Learned estimates of DFT results (not calculations)

KB5Sc6(ScH)4·2H2O (Aea2)
functional: ML-r²SCAN+rVV10
E_f: -1.08 eV/atom

BeFe2O4 (beryllium ferrite) (Pnma), (011) face
functional: ML-r²SCAN+U
ionization potential: 6.32 eV

TlV on amorphous Al2O3
functional: ML-DFT-r2SCAN
remark: a learned potential made the glass; this method failed a lab check
EWF: 3.96 eV

C8H6Br2HgN4 (P21/c)
functional: ML-r²SCAN+rVV10
electron effective mass: 3.5 m_e